According to ML-r²SCAN, non-crystalline Ge–Te–Se–S (31 at.% Ge, 25 at.% Te, 38 at.% Se and 6 at.% S) (remark: a learned potential made the glass) has a DC dielectric constant of 12.6.
At the ML-HSE level, SrSnO2 [Cm] shows an optical dielectric constant of 4.88.
According to ML-r2SCAN+rVV10, amorphous Si78Cu22 oxynitride with 39% N (remark: a learned potential made the glass) has a gravimetric density of 3.05 g/cc.
At the ML-r²SCAN level, non-crystalline Si-Y-O-N (cation ratio Si:Y = 78:22, N/(N+O) = 0.26) (remark: a learned potential made the glass) shows a ΔEf of -2.55 eV atom⁻¹.
At the ML-r²SCAN level, a neutral Sn vacancy in Sn2CdGe [P-1] (Sn-rich) shows an E_form of 0.91 eV.
According to ML-r2SCAN+rVV10, PtTe/1L-GaSe has an energy per unit area to separate the interface into unrelaxed slabs of 0.28 J m-2.
At the ML-r2SCANh level, LiZn2BO4 [Pc] shows a formation energy from the elements of -2.13 eV atom⁻¹.
At the ML-r²SCAN level, LaDy2Fe9B12O36 [Pm] shows a hole effective mass mp* of 4.1 m_e.
According to ML-r²SCAN, K6V4SnMo9S20 [P-1] has a hole effective mass mp* of 5.1 m_e.
At the ML-r²SCAN level, Y4InGa [P21/m] shows a plasma frequency of 1.69 eV.
At the ML-r2SCAN+rVV10 level, the Ir(111)–VB(111) (CrB type) interface (remark: this method failed a lab check) shows a reversible work per unit area to separate the interface into two free surfaces of 5.33 J m-2.
According to an ML model of a learned potential, non-crystalline Ga–Se–S (16 at.% Ga, 68 at.% Se and 16 at.% S) has a specific mass of 3.99 g/cc.